These calculated values have been blurred a little, so none is exact

compound & symmetry & system & method & remark & result \\
\hline
rock-salt MgO & - & complex of the V_Mg defect and N at a site normally held by O at nearest-neighbour separation & approximate HSE06 & N_O–v_Mg can rearrange into a lower defect & transition level below conduction band (+1/-1) 4.45 eV \\
wurtzite GaN & P63mc & C on N's site next to Fe on Ga's site & approximate HSE06 & - & depth of the 0/-1 level below the CBM 1.47 eV \\
θ-Al2O3 & C2/m & H_i interstitial & approximate HSE06 & - & E_C − ε(+1/-1) 2.21 eV \\
monoclinic ZrO2 & - & first-neighbour pair formed by substitutional Mg on the Zr site and one F atom in an interstitial position & approximate HSE06 & Mg_Zr–F_i(-1) can rearrange into a lower defect; Mg_Zr–F_i can rearrange into a lower defect & energy of the -1/-3 transition below the conduction band bottom 3.66 eV \\
hexagonal La2O3 & - & 1NN complex of one Si atom in place of a host La atom with a single Si atom replacing La & approximate HSE06 & the host may rearrange around Si_La–Si_La(-2) & transition level below conduction band (0/-2) 0.56 eV \\
4H-SiC & - & Be occupying one Si site paired with S substituting for C at nearest-neighbour distance & approximate HSE06 & - & transition level below conduction band (+1/0) 3.34 eV \\
diamond cubic Si & Fd-3m & Bi-on-Si substitution and Sb on the Si sublattice side by side & approximate HSE06 & - & transition level below conduction band (+1/0) 0.59 eV \\
diamond & - & complex of a Ge atom occupying a C site and N on the C site & approximate HSE06 & - & charge transition level (0/-1) below the conduction band minimum 0.96 eV \\
beta-Ga2O3 & C2/m & nearest-neighbour configuration of N occupying one O site and Si on the Ga sublattice & approximate HSE06 & - & charge transition level (+2/+1) below the conduction band minimum 3.9 eV \\
polar orthorhombic HfO2 & - & complex of a N_O substitution and substitutional N on the O sublattice & approximate HSE06 & - & charge transition level (+2/+1) below the conduction band minimum 3.31 eV \\
cubic Y2O3 & Ia-3 & V_O-V_Y complex & approximate HSE06 & at or just beyond a band edge in HSE06 & -3/-4 thermodynamic level below the CBM -0.38 eV \\
α-quartz SiO2 & - & C_O-C_Si complex & approximate HSE06 & - & E_C − ε(+2/+1) 5.81 eV \\
orthorhombic Si2N2O & - & V_Si vacancy & approximate HSE06 & the host may rearrange around v_Si(-2); v_Si can rearrange into a lower defect & transition level below conduction band (0/-2) 3.84 eV \\